Crystal, Symmetry, Method, Interband imaginary permittivity ε″ at 2 eV
CdScZr2F12, "Fm-3m, #225", ML-DFT-r2SCAN, 0.134
InZn2Te, "P4/mmm, #123", ML-r2SCAN+rVV10, 29.2
Cu3BaS4, "Pm-3n, #223", ML-DFT-r2SCAN, 2.44
Ir12InCr2Dy2, "P-42m, #111", ML-DFT-r2SCAN, 32.9
Rh3Hg2Ga6Zn3Sr, "P-4m2, #115", ML-DFT-r2SCAN, 19.4
Ga2La2Si, "C2/m, #12", ML-DFT-r2SCAN, 17.3
CaVBi, I4/mmm, ML-r2SCAN+rVV10, 8.8
Nb3NiS6, "P6_322, #182", ML-DFT-r2SCAN, 6.28
BiNi4FeAlC, "Fm-3m, #225", ML-DFT-r2SCAN, 19.0
Al4GaTa5, "P4/mmm, #123", ML-DFT-r2SCAN, 17.5
Sr2Pt6Sb3, I41/amd, ML-DFT-r2SCAN, 16.1
GaIrMnMg, "F-43m, #216", ML-DFT-r2SCAN, 14.2